GaZnNi8Mg18Sb8Se12 (001) surface in Pm, monoclinic / ML-RPBE / Ead of H using RPBE -0.19 eV
FeAsTe in Pbca, orthorhombic / ML-r2SCAN meta-GGA / shear modulus μ 98 GPa
CuIr5Sc6 in Cmmm, orthorhombic, V_{Ir}[0] defect, μ_Ir at the Ir-rich limit / ML-r2SCAN meta-GGA / energy of formation 1.85 eV
Ga2ZnSe2S2 in P1, triclinic, V_{Se} defect, in the growth environment that most promotes this defect / ML-r2SCAN+rVV10 with HSE06 band edges (remark: further charges may be stable) / defect formation energy at mid-gap 1.94 eV
Ce2Y2Ga4H2Pd7 in Fm-3m, cubic, Ce/Y site exchange, charge: 0 / ML-r2SCAN meta-GGA / formation energy of a close antisite pair 0.09 eV
LiCs2AsS4 in Fddd, orthorhombic / ML-r2SCAN+rVV10 / conduction-band effective mass 1.16 m₀
Cu9V12Th6K11S37 in Cm, monoclinic / ML-r2SCAN meta-GGA / bulk modulus 50.5 GPa
Pt6Ca2Sb3 (10-10) surface in P-62m, hexagonal / ML-r2SCAN meta-GGA / workfunction 4.03 eV
Pt3Cu on amorphous ZrO2 / ML-r2SCAN meta-GGA (remark: a learned potential made the glass) / unrelaxed interfacial separation energy per unit area 1.61 J/m²
PbBiTa3HfO13 (101) surface in P1, triclinic, from the bulk band edges / ML-r2SCAN meta-GGA / ionization potential 7.27 eV
a-Ba0.9Lu0.1O1.05 on an InGaAs2 substrate / ML-r2SCAN with hybrid band edges (remark: a learned potential made the glass; this method failed a lab check) / ΔEc (Ba0.9Lu0.1O1.05 relative to InGaAs2) 1.81 eV
amorphous Ag40Zn33Al27 oxide / ML-r2SCAN+rVV10 (remark: a learned potential made the glass) / formation energy per atom (E_form) -1.74 eV per atom
ZrAcO2N in P21, monoclinic / ML-r2SCAN meta-GGA / r2SCAN electronic dielectric constant 5.87
SrVB4 in P6/mmm, (0001) surface / ML-r2SCAN meta-GGA / workfunction 3.04 eV
AlY4S3 in Pm-3m, cubic / ML-r2SCAN meta-GGA / shear modulus μ 52 GPa
film of hexagonal molybdenum phosphide (10-10) on PbFCl-type lanthanum fluorosulfide (001) / ML-r2SCAN+rVV10 with HSE06 band edges (remark: this method failed a lab check) / φBn 0.00 eV
Y2LaSr2NO9 in P-1, triclinic, O_{N} defect, in the growth environment that most promotes this defect / ML-r2SCAN with HSE06 band edges (remark: further charges may be stable) / defect formation energy at mid-gap 2.11 eV
amorphous Al51Ba27B22 oxynitride with 72% N / ML-r2SCAN+rVV10 (remark: a learned potential made the glass) / mass per unit volume 3.86 g/cm^3
ordered CsGa0.5In0.5Sb in P3m1, trigonal / ML-r2SCAN+rVV10 / shear modulus μ 14.8 GPa
SrICl in Pnma, orthorhombic / ML-r2SCAN and r2SCAN+rVV10 / high-frequency dielectric constant 3.55
a-ZrO2 covered by largely disordered Cr3Ca / ML-r2SCAN meta-GGA (remark: a learned potential made the glass; this method failed a lab check) / effective work function of the metal on the dielectric 3.52 eV
Mn12Th (001) surface in I4/mmm, tetragonal / ML-RPBE / Ead of H using RPBE -0.57 eV
a-Ge0.16Si0.32Se0.52 / ML-HSE06 hybrid DFT (remark: a learned potential made the glass) / predicted Eg excluding tail states 2.26 eV
Nb2ZrZnO8 in P2, monoclinic, In_{Zn} defect / ML-DD-RSH-CAM (remark: further charges may be stable) / (0/−) defect level above the top of the valence band 5.20 eV
AlZnAsS in R3m, rhombohedral, Cr_{Zn} defect, in the growth environment that most promotes this defect / ML-r2SCAN with HSE06 band edges (remark: further charges may be stable) / defect formation energy at mid-gap 0.96 eV
FeNiAgSbS5 in P-1 / ML-HSEsol / high-frequency dielectric constant 10.4
amorphous As33Hf40Se27 / ML-r2SCAN with HSE06's shift (remark: a learned potential made the glass; this method failed a lab check) / predicted band gap energy by the Tauc method 2.19 eV
Ta3ScN6 in R3, rhombohedral / ML-r2SCAN meta-GGA / αV/3 at 300 K 5.4 ppm/°C
aluminum arsenide–AlAs1−xSbx (x = 0.5) heterointerface, strained to InP (001) / ML-HSE06 with spin–orbit coupling (remark: this method failed a lab check) / valence band offset (AlAs relative to AlAs0.5Sb0.5) -0.39 eV
TaN-terminated ε-TaN-structured tantalum nitride (0001)/rhodium (001) interface / ML-r2SCAN+rVV10 (remark: this method failed a lab check) / ideal work of separation 3.33 J/m²
ordered HgSe0.8S0.2 in R3m, rhombohedral / ML-r2SCAN+rVV10 / ωp 0.38 eV
film of face-centered cubic platinum (100) on tetragonal silver aluminum selenide (103) / ML-r2SCAN+rVV10 with HSE06 band edges (remark: this method failed a lab check) / φBn 1.17 eV